ML estimates for materials that may not exist (not calculations).

| Formula | Method | Remark | Valence band offset (InAs relative to Zn0.4375Cd0.1875Mg0.375Se) [eV] |
|---|---|---|---|
| InAs/Zn0.4375Cd0.1875Mg0.375Se, pseudomorphic on InP(110) | ML-HSE06+SOC | this method failed a lab check | 1.4 |